Estimated by a model fitted to DFT

At the ML-HSE level, Al on Zn's site next to interstitial vanadium (V, which isn't a vacancy) in wurtzite ZnO in P63mc (remark: shallow levels aren't counted) shows a transition level above valence band (+4/+3) of 0.8 eV.
At the ML-estimated HSE level, Na on Zr's site next to a vacancy of O in monoclinic ZrO2 in P21/c (remark: shallow levels aren't counted) shows a transition level above valence band (-2/-3) of 5.07 eV.